Estimates, from a fitted model

Table. ML-estimated E_g [eV].
LiSb<sub>0.95</sub>Bi<sub>0.05</sub>Se<sub>2</sub> 0.66
Ba0.2Ca0.8TiO3 3.36
Na<sub>2</sub>Si<sub>2</sub>Hg<sub>3</sub>Se<sub>8</sub> 2.27
Pb<sub>0.92</sub>Ag<sub>0.08</sub>Se 0.34
TbDyO<sub>3</sub> 5.18
As<sub>2</sub>O<sub>7</sub> 4.08
NaDySe<sub>2</sub> 3.04
Ag1 In1 Mn1 Se3 1.82
RbAlS<sub>2</sub> 4.57
Cs<sub>3</sub>Sb<sub>1.9</sub>Sm<sub>0.1</sub>Cl<sub>9</sub> 2.96
Y2GdO4Cl 5.30
Cs<sub>0.5</sub>K<sub>0.5</sub>AsSe<sub>2</sub> 1.81
AgGa3P2Se2 1.75
Ag<sub>3</sub>VS<sub>3.38</sub>Se<sub>0.62</sub> 1.28
Ge<sub>0.96</sub>Sn<sub>0.04</sub>S 1.55
AlLaTeO6 4.95